Estimates, from a fitted model

# ML-estimated zero-frequency dielectric constant; ML-estimated formation enthalpy [eV/atom]; ML-estimated θ_D [K]; ML-estimated Young's modulus [GPa]; ML-estimated energy gap [eV]
MgNbCo3SeO10, 10.8 -1.82 458 133 2.35
RbBa2ZrNiF11, 8.7 -3.62 307 65 5.26
CsNdV2O7, 11.2 -2.81 282 58 3.00
KNiH3, 11.6 -0.20 399 75 1.92
CoGeF6, 5.4 -2.55 386 69 4.75
LiSn3S6, 16.8 -0.66 262 53 1.69
CaTb2MgSe6, 15.7 -1.85 237 68 1.76
Bi0.5Sb0.5I3, 10.7 -0.34 109 18.1 1.84
BeZr(SiO3)3, 6.7 -3.25 685 187 7.20
Cs3VTe2Se3O19, 9.4 -1.38 246 45.3 2.60
Ba4GaSN3, 20.0 -1.10 217 57 1.28
CaHBrO4, 7.4 -1.23 327 52 4.99
Ca3GeRuO7, 13.5 -2.53 439 127 1.85
Sr2MgSi2TeO9, 9.8 -2.87 440 116 4.57
K3DyP2O8, 9.1 -2.94 397 73 7.35
Zn2GaW2NO8, 10.1 -1.92 343 105 3.46
CaTi4Ni3O12, 56 -2.71 658 265 2.25
K2W3O10, 23.8 -2.26 305 92 3.44
HfPb3O5, 43.7 -1.99 211 66 2.72
Sr3AsN, 30.2 -1.07 307 94 1.21
Na1.33Rb0.67MoO4, 6.3 -2.19 304 47.0 4.60
Tm2Be2GeO7, 11.0 -3.23 544 224 5.91
YCuPO5, 8.9 -2.73 495 143 3.17
Hg0.9Cd0.1S, 19.7 -0.30 155 39.7 1.29